Estimates for ideal, clean interfaces

{"compound": "Fm-3m Rh(110) on R-3m KYS2(10-14)", "method": "ML-estimated r2SCAN+rVV10", "remark": "this method failed a lab check: work of separation", "W_sep [J/m2]": 1.5}
{"compound": "Fm-3m RbI(100) on Fdd2 Ag2O3(010)", "method": "ML-estimated r2SCAN+rVV10", "W_sep [J/m2]": 0.7}
{"compound": "film of ZrN(100) [Fm-3m] on Ti6Ge5(110) [Ibam]", "method": "ML-estimated r2SCAN+rVV10", "W_sep [J/m2]": 2.2}
{"compound": "Fm-3m Ca(110) on R-3m RbLuSe2(0001)", "method": "ML-estimated r2SCAN+rVV10", "remark": "this method failed a lab check: work of separation", "W_sep [J/m2]": 0.3}
{"compound": "film of CuAl(11-2) [C2/m] on LuNiSb(110) [F-43m]", "method": "ML-estimated r2SCAN+rVV10", "remark": "this method failed a lab check: work of separation", "W_sep [J/m2]": 2.5}
{"compound": "Pbam Ru5Si3(110) on Fm-3m HoS(100)", "method": "ML-estimated r2SCAN+rVV10", "W_sep [J/m2]": 2.6}
{"compound": "Cmcm YSi(010) on Im-3m Nb(110)", "method": "ML-estimated r2SCAN+rVV10", "W_sep [J/m2]": 2.3}
{"compound": "film of PdCu3(100) [Pm-3m] on Fe(100) [Im-3m]", "method": "ML-estimated r2SCAN+rVV10", "W_sep [J/m2]": 3.1}
{"compound": "Cmcm CrB(021) on Pnnm OsP2(001)", "method": "ML-estimated r2SCAN+rVV10", "remark": "this method failed a lab check: work of separation", "W_sep [J/m2]": 4.6}
{"compound": "film of MgCu2(100) [Fd-3m] on MoB(001) [I4_1/amd]", "method": "ML-estimated r2SCAN+rVV10", "W_sep [J/m2]": 3.2}
{"compound": "F-43m LiAlGe(110) on Pm-3m Ca3SnO(110)", "method": "ML-estimated r2SCAN+rVV10", "W_sep [J/m2]": 1}
{"compound": "Sn(100) on NaF(001) (rock salt structure)", "method": "ML-estimated r2SCAN+rVV10", "remark": "this method failed a lab check: a work of adhesion's change between two substrates", "W_sep [J/m2]": 0.3}
{"compound": "Pbam Ti9Se2(010) on I4/mmm SrO2(001)", "method": "ML-estimated r2SCAN+rVV10", "remark": "this method failed a lab check: work of separation", "W_sep [J/m2]": 4.8}
{"compound": "film of SrHfO3(010) [Pnma] on Bi2O2Se(103) [I4/mmm]", "method": "ML-estimated r2SCAN+rVV10", "W_sep [J/m2]": 1.2}
{"compound": "film of FeCo(110) [Pm-3m] on Ti5Se4(110) [I4/m]", "method": "ML-estimated r2SCAN+rVV10", "W_sep [J/m2]": 2.2}
{"compound": "Mg(0001)/zircon-structured ZrSiO4(101) interface", "method": "ML-estimated r2SCAN+rVV10", "remark": "this method failed a lab check: a work of adhesion's change between two substrates", "W_sep [J/m2]": 1.3}